ML estimates for real and hypothetical materials (not simulated directly)

formula, method, remark, ΦBn [eV]
ZrRh3/AlP(001), ML-r²SCAN with HSE06 band edges, this method failed a lab check, 0.65